Rough figures, taken from calculations and perturbed at random.

For the valence offset (film less substrate) for ZnSnF6(01-12) covered by InGaO3(0001), the approximate r2SCAN+rVV10 with HSE06 band edges value is about 1.93 eV.
In the approximate r2SCAN meta-GGA description of the sulfur-vacancy pair (SO–VO) in alpha-quartz SiO2 (P3_221), the transition level above valence band (0/-1) is 6.74 eV.
The approximate r2SCAN+rVV10 number for the unrelaxed work of separation of the Pt(110)/monolayer MoSSe (S side down) contact is about 1.58 J/m².
In approximate r2SCAN meta-GGA, the segregation energy (from the interior of Si0.75Ge0.25) associated with interstitial Br at the Si/Si0.75Ge0.25(001) interface (0.83 × 10¹⁴ atoms per square centimeter) (remark: the alloy is an ordered stand-in) is 0.0 eV.
According to approximate HSE06 hybrid DFT, the metastable transition level above valence band (+1/0) for a vacancy of N next to interstitial H in wurtzite GaN (P63mc) equals about 2.35 eV.
Density functional theory with approximate HSE06 hybrid DFT puts the binding energy (positive if they attract) (between neutral defects) for the fluorine-silicon pair (FO–SiHf) in tetragonal HfSiO4 (I4_1/amd) at about 2.42 eV.
Result for the aluminum-lithium pair (Al_{Ga}–Li_{i}) in hexagonal GaN, approximate HSE06 hybrid DFT level, binding energy (positive if they attract) (between neutral defects): -0.01 eV.
The approximate HSE06 hybrid DFT functional places the migration barrier (along [0 0 1]) for W migration by the interstitial mechanism in HfZrO4 (Pc, ordered ferroelectric, charge +2) at 3.0 eV.
Note on the barium-indium pair (BaHf–InHf) in baddeleyite-type HfO2 (remark: the host may rearrange around Ba_Hf–In_Hf(-1)): transition level above valence band (-1/-3) with approximate HSE06 hybrid DFT is about 2.2 eV.
Modelling an interstitial Li atom at the GaP-on-Si(001) interface (1.69 × 10¹⁴ atoms per square centimeter) with approximate HSE06 hybrid DFT, one finds that the energy relative to the main interface site (as an interstitial, in the interior of GaP) is 0.40 eV.
